Surrogate-model predictions

Calculations on a Nb₂GaC(0001) (P6₃/mmc)/TiO₂(101) (P4₂/mnm) stack with ML-r²SCAN+rVV10 (remark: this method failed a lab check: work of separation) yield a work of separation per unit area of 3.19 J m⁻².

With ML-r²SCAN+rVV10, we obtain for a PdSi(101) (Pnma)/NbGe₂(101̄1) (P6₂22) stack a work of separation per unit area of 2.37 J m⁻².

With ML-r²SCAN+rVV10, we obtain for a ScAl₃(100) (Pm3̄m)/ZrH₂(101) (I4/mmm) stack a work of separation per unit area of 2.29 J m⁻².

Calculations on a V₃Sb(110) (Pm3̄n)/Hf(0001) (P6₃/mmc) stack with ML-r²SCAN+rVV10 yield a work of separation per unit area of 4.28 J m⁻².

Calculations on a MnPt(101) (P4/mmm)/ZrW₂(111) (Fd3̄m) stack with ML-r²SCAN+rVV10 yield a work of separation per unit area of 4.56 J m⁻².

Calculations on R32 Ni3Se2(11-20) on Im-3m Nb(110) with ML-r²SCAN+rVV10 yield a work of separation per unit area of 4.23 J m⁻².

With ML-r²SCAN+rVV10, we obtain for a Bi₂Ru₂O₇(100) (Fd3̄m)/NbC(100) (Fm3̄m) stack a work of separation per unit area of 1.92 J m⁻².

Calculations on P6222 NbSi2(10-11) on R-3m Bi(01-12) with ML-r²SCAN+rVV10 yield a work of separation per unit area of 1.43 J m⁻².

With ML-r²SCAN+rVV10, we obtain for Pm-3m TbHg(110) on P6/mmm NbB2(10-11) a work of separation per unit area of 2.5 J m⁻².

Calculations on Pnnm CrB4(101) on P42/n Zr3Si(100) with ML-r²SCAN+rVV10 yield a work of separation per unit area of 3.96 J m⁻².

Calculations on a V₃Ge(100) (Pm3̄n)/MgF₂(100) (P4₂/mnm) stack with ML-r²SCAN+rVV10 (remark: this method failed a lab check: work of separation) yield a work of separation per unit area of 0.91 J m⁻².

With ML-r²SCAN+rVV10, we obtain for a Mg(0001) (P6₃/mmc)/WP₂(010) (Cmc2₁) stack a work of separation per unit area of 1.65 J m⁻².

With ML-r²SCAN+rVV10, we obtain for a CrB(010) (Cmcm)/Ir(111) (Fm3̄m) stack a work of separation per unit area of 5.64 J m⁻².

Calculations on the Pt₃Sn(111)–TaN-terminated Ta₂N(101̄1) interface with ML-r²SCAN+rVV10 (remark: this method has passed no lab check, and failed one on pairs that react) yield an interface separation energy of 3.1 J m⁻².

Calculations on a ScNi₂(111) (Fd3̄m)/MnPt(110) (P4/mmm) stack with ML-r²SCAN+rVV10 yield a work of separation per unit area of 4.05 J m⁻².

With ML-r²SCAN+rVV10, we obtain for I4/mmm ZrAl3(001) on Fm-3m Au(100) a work of separation per unit area of 3.47 J m⁻².

Calculations on a Ta₂GaC(0001) (P6₃/mmc)/MgTe(112̄0) (P6₃mc) stack with ML-r²SCAN+rVV10 (remark: this method failed a lab check: work of separation) yield a work of separation per unit area of 1.73 J m⁻².

Calculations on a MoB₂(101̄4) (R3̄m)/Ca₂Ge(001) (Pnma) stack with ML-r²SCAN+rVV10 (remark: this method failed a lab check: work of separation) yield a work of separation per unit area of 2.36 J m⁻².

With ML-r²SCAN+rVV10, we obtain for a BaAg₂(112) (Imma)/NdSb(100) (Fm3̄m) stack a work of separation per unit area of 0.99 J m⁻².

Calculations on a Sr₂PdO₃(001) (Immm)/CaSO₄(100) (Cmcm) stack with ML-r²SCAN+rVV10 yield a work of separation per unit area of 0.52 J m⁻².

With ML-r²SCAN+rVV10, we obtain for Fm-3m Ir2P(100) on P6/mmm TiB2(10-12) a work of separation per unit area of 5.73 J m⁻².

Calculations on the Sb(0001)–N-terminated Ta₂N(0001) interface with ML-r²SCAN+rVV10 (remark: this method has passed no lab check, and failed one on pairs that react) yield an interface separation energy of 0.42 J m⁻².

With ML-r²SCAN+rVV10, we obtain for a TiSb₂(112) (I4/mcm)/GaF₃(011̄2) (R3̄c) stack (remark: this method failed a lab check: work of separation) a work of separation per unit area of 0.85 J m⁻².

Calculations on an Ir₃Si(110) (I4/mcm)/SrZnF₄(001) (I4₁/a) stack with ML-r²SCAN+rVV10 (remark: this method failed a lab check: work of separation) yield a work of separation per unit area of 0.93 J m⁻².

With ML-r²SCAN+rVV10, we obtain for a Ni₃Si(100) (Pm3̄m)/Ga₂AsP(001) (P4̄m2) [zincblende (100)] stack (remark: this method failed a lab check: work of separation) a work of separation per unit area of 3.26 J m⁻².

Calculations on a ZnAl₂Te₄(100) (I4̄)/InGaO₃(112̄0) (P6₃/mmc) stack with ML-r²SCAN+rVV10 yield a work of separation per unit area of 0.65 J m⁻².

Calculations on a VRh₃(100) (Pm3̄m)/Ca₂Ta₂O₇(100) (Fd3̄m) stack with ML-r²SCAN+rVV10 (remark: this method failed a lab check: work of separation) yield a work of separation per unit area of 1.51 J m⁻².

Calculations on a TaN(101̄0) (P6̄m2)/TmTl(100) (Pm3̄m) stack with ML-r²SCAN+rVV10 yield a work of separation per unit area of 3.09 J m⁻².

With ML-r²SCAN+rVV10, we obtain for a Zr(0001) (P6₃/mmc)/Pt₃Si(101̄) (C2/m) stack a work of separation per unit area of 4.95 J m⁻².

With ML-r²SCAN+rVV10, we obtain for an InBO₃(101̄1) (R3̄c)/ZnSiN₂(010) (Pna2₁) stack a work of separation per unit area of 1.71 J m⁻².

With ML-r²SCAN+rVV10, we obtain for a CrB(010) (Cmcm)/YCu₅(101̄0) (P6/mmm) stack a work of separation per unit area of 3.39 J m⁻².

With ML-r²SCAN+rVV10, we obtain for Pnma P2O5(100) on P-31m CdAs2O6(10-10) a work of separation per unit area of 0.3 J m⁻².